The numbers that follow are not calculations or measurements: all are machine-learned estimates of what the specified method would give. Some random noise has been added.

For the dopant segregation energy (positive if the dopant prefers the semiconductor interior to every interface site) of substitutional Zn on the Si site at the interface that Si(110) forms with ZrSi (remark: an idealized interface), ML-r2SCAN yields -1.5 eV.
Result for H at an interstitial site at the plane of contact between Er and Si(001) (remark: an idealized interface), ML-r2SCAN level, best-site segregation energy: -2.07 eV.
For one B atom in place of a host Si atom at the Si(110) face beneath a layer of ZrSi2 (remark: an idealized interface), the ML-r2SCAN bulk-to-interface segregation energy is -1.7 eV.
Going by ML-r2SCAN, the bulk-to-interface segregation energy for the Zn_Si substitutional defect in the interfacial region of Al (fcc)/Si(111) (remark: an idealized interface) should be about -1.5 eV.
For the segregation energy per atom (most stable interface position minus a position inside the semiconductor) of an extra O atom between lattice sites at the interface between Bi (arsenic type) and SiGe(001) (remark: an idealized interface), ML-r2SCAN yields about -0.1 eV.
The interfacial segregation energy for the Ti interstitial at the interface of Si(111) with an overlayer of Cr (remark: an idealized interface), according to ML-r2SCAN, is -2.92 eV.
ML-r2SCAN puts the energy of segregation (dopant at the optimal interface site minus dopant in the semiconductor) for an interstitial vanadium atom at the interface between Cr (bcc) and Si(111) (remark: an idealized interface) at -3.40 eV.
The ML-r2SCAN result for the segregation energy (energy change on moving the dopant from inside the semiconductor to its most stable interface site) of an extra vanadium atom between lattice sites located at the SiGe(001)/NbSi2 boundary (remark: an idealized interface) is -2.5 eV.
With ML-r2SCAN, the interfacial segregation energy (energy at the preferred interface site, taking the semiconductor interior as zero) for the Ag interstitial at the interface that Ge(001) forms with amorphous La0.6Al0.4O1.5 (remark: an idealized interface; a learned potential made the glass) is -2.1 eV.
Entry for a single C interstitial located at the SiGe(001)/Ru (hcp) boundary (remark: an idealized interface): ML-r2SCAN interfacial segregation energy = -2.3 eV.
Our ML-r2SCAN estimate of the interfacial segregation energy (energy at the preferred interface site, taking the semiconductor interior as zero) for interstitial Ag at the interface of Si(110) with an overlayer of Al (fcc) (remark: an idealized interface) is -2.8 eV.
The entry for W at an interstitial site at an interface site in the Ag/Ge(111) stack (remark: an idealized interface) records the ML-r2SCAN dopant segregation energy (positive if the dopant prefers the semiconductor interior to every interface site) as about -1.59 eV.
Turning to an interface between Ta5Si3 and Ge(001) containing Mg on a host lattice site (remark: an idealized interface), the ML-r2SCAN best-site segregation energy amounts to -2.2 eV.
System: substitutional Mg on the Ge site at the Nb5Si3/Ge(001) interface (remark: an idealized interface); functional: ML-r2SCAN; interface segregation energy (lowest-energy interface site minus semiconductor bulk site): -1.9 eV.
At the ML-r2SCAN level, the segregation energy (final minus initial energy as the dopant leaves the semiconductor interior for the best interface site) for Al at a site normally held by Si located at the Si(111)/LaRh3 boundary (remark: an idealized interface) is -1.3 eV.
ML-r2SCAN interface segregation energy (referenced to the dopant inside the semiconductor, negative if the best interface site attracts it) for Al at an interstitial site at the SiGe(110) face beneath a layer of Sc3Si5 (AlB2 type with ordered vacancies) (remark: an idealized interface): -2.7 eV.
For the Li interstitial in the interfacial region of Ti5Ge3 (Mn5Si3 type)/Ge(001) (remark: an idealized interface), the segregation energy (energy change on moving the dopant from inside the semiconductor to its most stable interface site) expected from ML-r2SCAN is about -0.9 eV.
